Rough figures, taken from calculations and perturbed at random

We ran approximate HSE on a pair made of O-site S and O-site S in m-hafnium dioxide (remark: S_O–S_O(+6) may not be converged; the host may rearrange around S_O–S_O(+6); a level of S_O–S_O may be missing) and found that its transition level ε(6+/4+) measured from the VBM is 1.41 eV.